Learned estimates of DFT results for real and hypothetical materials:

ML-r2SCAN+rVV10 predicts that ordered CdTe0.75S0.25 [Pmn21] has a C44 of 11 GPa.
ML-r2SCAN gives Ba4Cu3ScO9 [Pm-3n] a C44 of 58 GPa.
ML-r2SCAN gives CsIrTe4 [P21/c] a C44 of 18 GPa.
ML-r2SCAN predicts that Mg6Co2Au [P-3m1] has a C44 of 31 GPa.